Estimated by a model fitted to DFT

Within ML-r2SCAN+rVV10, Pbcn W2C(101) on Pm-3m LaPd3(111) is found to have an interface separation energy of 3.07 J/m2.

Within ML-r2SCAN+rVV10, KInTe₂ (211) deposited on magnesium fluoride (110) is found to have an interface separation energy of 0.51 J/m2.

Pnma PtSi(101) on Pnma IrGe(001) was studied in ML-r2SCAN+rVV10, where its interface separation energy equals 2.71 J/m2.

copper germanide (001) deposited on lanthanum oxyfluoride (001) was studied in ML-r2SCAN+rVV10 (remark: this method failed a lab check: work of separation), where its interface separation energy equals 0.74 J/m2.

P4/mmm MnPd(110) on Cmcm ZrGe2(010) was studied in ML-r2SCAN+rVV10, where its interface separation energy equals 2.95 J/m2.

Within ML-r2SCAN+rVV10, manganese(II) fluoride (100) deposited on ruthenium diarsenide (010) is found to have an interface separation energy of 0.51 J/m2.

CdZnTe₂ (112) [zincblende (110)] deposited on zinc pyrovanadate (110) was studied in ML-r2SCAN+rVV10, where its interface separation energy equals 0.39 J/m2.

Within ML-r2SCAN+rVV10, MgB₉N (0001) deposited on aluminum arsenate (0001) is found to have an interface separation energy of 1.76 J/m2.

Within ML-r2SCAN+rVV10, SRO (100) deposited on zinc selenide (110) (remark: this method failed a lab check: work of separation) is found to have an interface separation energy of 1.23 J/m2.

Within ML-r2SCAN+rVV10, Im-3m Cs(110) on Fd-3m PrMg2(111) is found to have an interface separation energy of 0.54 J/m2.

Within ML-r2SCAN+rVV10, hafnium dodecaboride (110) deposited on Mo₃Te₄ (101̄1) is found to have an interface separation energy of 1.48 J/m2.

Within ML-r2SCAN+rVV10, ZrW₂ (110) deposited on copper aluminum disulfide (110) (remark: this method failed a lab check: work of separation) is found to have an interface separation energy of 2.78 J/m2.

Within ML-r2SCAN+rVV10, niobium digermanide (101̄1) deposited on chromium (110) is found to have an interface separation energy of 3.4 J/m2.

C2/m BiSe2(10-1) on I4/mmm Ba2ZnN2(101) was studied in ML-r2SCAN+rVV10, where its interface separation energy equals 1.32 J/m2.

cubic tantalum nitride (100) deposited on polonium (100) was studied in ML-r2SCAN+rVV10, where its interface separation energy equals 1.19 J/m2.

Within ML-r2SCAN+rVV10, cubic carbon (100) deposited on yttrium dititanate (100) is found to have an interface separation energy of 1.67 J/m2.

Within ML-r2SCAN+rVV10, osmium (101̄1) deposited on Zr₃O (0001) is found to have an interface separation energy of 5.91 J/m2.

P63/mmc WSe2(0001) on R3m Sb2TeSe2(0001) was studied in ML-r2SCAN+rVV10, where its interface separation energy equals 0.28 J/m2.

Within ML-r2SCAN+rVV10, BaAg₅ (112̄1) deposited on triclinic HZO (001) [baddeleyite (001)] (remark: this method failed a lab check: work of separation) is found to have an interface separation energy of 0.96 J/m2.

Within ML-r2SCAN+rVV10, hexagonal carbon (0001) deposited on Ca₃BN₃ (110) (remark: this method failed a lab check: work of separation) is found to have an interface separation energy of 0.36 J/m2.

Within ML-r2SCAN+rVV10, SrSn (111) deposited on tantalum phosphide (103) is found to have an interface separation energy of 1.46 J/m2.

Within ML-r2SCAN+rVV10, HfIr₃ (100) deposited on aluminum (100) is found to have an interface separation energy of 6.87 J/m2.

Cmcm NiB(010) on Immm Nb3B4(101) was studied in ML-r2SCAN+rVV10, where its interface separation energy equals 3.71 J/m2.

Fm-3m Fe3Al(100) on P63/mmc Ru2B3(10-12) was studied in ML-r2SCAN+rVV10, where its interface separation energy equals 5.05 J/m2.

Within ML-r2SCAN+rVV10, titanium nickel tin (110) deposited on Sr₃BiN (110) is found to have an interface separation energy of 1.52 J/m2.

Within ML-r2SCAN+rVV10, chromium aluminum carbide (0001) deposited on Ge₂As₂Te₅ (0001) (remark: this method failed a lab check: work of separation) is found to have an interface separation energy of 2.26 J/m2.

Within ML-r2SCAN+rVV10, tantalum arsenide (101) deposited on Ta₃AlC₂ (0001) is found to have an interface separation energy of 4.04 J/m2.

Within ML-r2SCAN+rVV10, Fm-3m NdSb(100) on P4/mmm NbRu(101) is found to have an interface separation energy of 2.42 J/m2.

Within ML-r2SCAN+rVV10, Pd(111) on Ti-ended CaTiO3(010) (orthorhombic perovskite structure) (remark: this method failed a lab check: a work of adhesion's change between two substrates) is found to have a work of interfacial separation per unit area of 1.33 J/m2.

neodymium nitride (100) deposited on magnesium oxide (100) was studied in ML-r2SCAN+rVV10, where its interface separation energy equals 0.65 J/m2.

MgCu₂ (111) deposited on iridium (111) was studied in ML-r2SCAN+rVV10, where its interface separation energy equals 4.15 J/m2.

Within ML-r2SCAN+rVV10, aluminum phosphide (100) deposited on silicon (100) is found to have an interface separation energy of 2.21 J/m2.